Estimates for ideal, clean interfaces

According to surrogate r²SCAN+rVV10, a cubic potassium bromide (100)/tetragonal praseodymium oxyiodide (001) junction has a work of separation of 0.2 J/m². At the surrogate r²SCAN+rVV10 level, P-6m2 NbN(10-10) on P63/mmc Hf(10-11) shows a work of separation of 4.1 J/m². According to surrogate r²SCAN+rVV10, a L10 platinum manganese (001)/tetragonal AgIn5Se8 (001) junction (remark: this method failed a lab check: work of separation) has a work of separation of 1.8 J/m². At the surrogate r²SCAN+rVV10 level, an orthorhombic AlGaN2 (100) [wurtzite (11-20)]/triclinic HZO (001) [baddeleyite (001)] junction shows a work of separation of 3.6 J/m². At the surrogate r²SCAN+rVV10 level, a cubic barium fluoride (111)/c-BN (111)A junction shows a work of separation of 0.9 J/m². According to surrogate r²SCAN+rVV10, zinc aluminate (001) (spinel structure) with a silver (111) overlayer (remark: this method failed a lab check: a work of adhesion's change between two substrates) has a work of separation of 0.7 J/m². According to surrogate r²SCAN+rVV10, a bcc tungsten (110)/wolframite indium niobate (010) junction (remark: this method failed a lab check: work of separation) has a work of separation of 2.1 J/m². At the surrogate r²SCAN+rVV10 level, Fm-3m YSe(100) on P42/mnm ZnF2(110) (remark: this method failed a lab check: work of separation) shows a work of separation of 1.1 J/m². At the surrogate r²SCAN+rVV10 level, a cubic CoGa (110)/trigonal Li2CeP2 (0001) junction (remark: this method failed a lab check: work of separation) shows a work of separation of 1.1 J/m². At the surrogate r²SCAN+rVV10 level, an orthorhombic silicon disulfide (100)/trigonal praseodymium oxysulfide (0001) junction shows a work of separation of 0.2 J/m². At the surrogate r²SCAN+rVV10 level, Im-3m Mo(111) on Im-3m Li(111) shows a work of separation of 2.4 J/m². According to surrogate r²SCAN+rVV10, I4/mcm Ni2B(211) on F-43m GaN(111)A (remark: this method failed a lab check: work of separation) has a work of separation of 3.8 J/m². According to surrogate r²SCAN+rVV10, a CsCl-type NdCd (110)/bcc tantalum (110) junction has a work of separation of 2.9 J/m². According to surrogate r²SCAN+rVV10, a tetragonal yttrium tetraboride (100)/fluorite-type PtIn2 (111) junction has a work of separation of 2.1 J/m². At the surrogate r²SCAN+rVV10 level, tin monoxide (001) (litharge structure) with a nickel monoaluminide (110) overlayer (remark: this method failed a lab check: a work of adhesion's change between two substrates) shows a work of separation of 0.9 J/m². At the surrogate r²SCAN+rVV10 level, Fm-3m Pd(111) on Pm-3n Mo3Si(110) shows a work of separation of 4.6 J/m². At the surrogate r²SCAN+rVV10 level, a fcc palladium (100)/cubic TiRu (100) junction shows a work of separation of 5.5 J/m². At the surrogate r²SCAN+rVV10 level, an antifluorite dirhodium phosphide (111)/hexagonal tungsten diselenide (0001) junction (remark: this method failed a lab check: work of separation) shows a work of separation of 0.8 J/m². At the surrogate r²SCAN+rVV10 level, a cubic hafnium nitride (100)/hexagonal SrPd5 (0001) junction shows a work of separation of 3.4 J/m². At the surrogate r²SCAN+rVV10 level, a hexagonal zinc (10-10)/rhombohedral RbNdS2 (0001) junction (remark: this method failed a lab check: work of separation) shows a work of separation of 0.3 J/m². At the surrogate r²SCAN+rVV10 level, Pm-3m ErMg(111) on Pm-3m ZrRu(110) shows a work of separation of 3 J/m². According to surrogate r²SCAN+rVV10, a cubic ruthenium monosilicide (100)/trirutile zinc antimonate (100) junction has a work of separation of 2.5 J/m². At the surrogate r²SCAN+rVV10 level, an orthorhombic chromium monoboride (010)/rhombohedral trinickel diselenide (11-20) junction shows a work of separation of 4.6 J/m². According to surrogate r²SCAN+rVV10, a rutile iridium oxide (100)/triclinic CaGe2O5 (010) junction (remark: this method failed a lab check: work of separation) has a work of separation of 1.6 J/m². At the surrogate r²SCAN+rVV10 level, a hexagonal carbon (0001)/L12 ScRh3 (110) junction shows a work of separation of 1.2 J/m². According to surrogate r²SCAN+rVV10, a cubic praseodymium hexaboride (111)/cubic rubidium telluride (111) junction (remark: this method failed a lab check: work of separation) has a work of separation of 0.5 J/m². At the surrogate r²SCAN+rVV10 level, a hexagonal Hf5Si3 (0001)/tetragonal lanthanum oxyfluoride (101) junction (remark: this method failed a lab check: work of separation) shows a work of separation of 1.7 J/m². According to surrogate r²SCAN+rVV10, a tetragonal CuAu (101)/tetragonal MgAs4 (100) junction (remark: this method failed a lab check: work of separation) has a work of separation of 1.2 J/m². According to surrogate r²SCAN+rVV10, a cubic HfRu (100)/C49 zirconium disilicide (010) junction has a work of separation of 5.1 J/m². At the surrogate r²SCAN+rVV10 level, P6/mmm LaCu2(10-11) on R-3m KNdS2(0001) (remark: this method failed a lab check: work of separation) shows a work of separation of 0.4 J/m². According to surrogate r²SCAN+rVV10, a WC-type zirconium monotelluride (11-20)/hexagonal tantalum disilicide (10-10) junction has a work of separation of 2.6 J/m². According to surrogate r²SCAN+rVV10, a B2 PrMg (110)/hexagonal boron nitride (0001) junction (remark: this method failed a lab check: work of separation) has a work of separation of 0.3 J/m².